Ba1 Ca2 F10 Mg2 (I4/mmm), at 300 K by ML-DFT-r2SCAN => phonon frequency at which cumulative κ_lat reaches 90% of the total 275 cm-1
Ba1 Ge2 O7 Zr1 (C2), at 300 K by ML-DFT-r2SCAN => phonon frequency at which cumulative κ_lat reaches 90% of the total 217 cm-1
cadmium metasilicate (P-1), at 300 K by ML-DFT-r2SCAN => phonon frequency at which cumulative κ_lat reaches 90% of the total 250 cm-1
K2Cu2PaTe4 (C2/m), at 300 K by ML-r2SCAN+rVV10 => phonon frequency at which cumulative κ_lat reaches 90% of the total 80 cm-1